| formula | method | remark | dielectric constant κ (static) |
|---|---|---|---|
| amorphous La0.34Ta0.29Zr0.25Hf0.12O1.98 | ML-r2SCAN | a learned potential made the glass | 22.1 |
| amorphous Al54Zr26La20 oxynitride with 50% N | ML-r2SCAN | a learned potential made the glass | 18.4 |
| amorphous Al82La18 oxide | ML-r2SCAN | a learned potential made the glass | 11.7 |
| amorphous Zn83Ga14Al3 oxide | ML-r2SCAN | a learned potential made the glass | 11.9 |